{"formula": "Ba11Cd12O36PbZn12", "sg": "P1, no. 1", "xc": "ML-r2SCANh", "ΔHf [eV atom⁻¹]": -1.9}
{"formula": "Ta3V13", "sg": "Amm2, no. 38", "xc": "ML-r2SCAN", "predicted Eg [eV]": 0.0}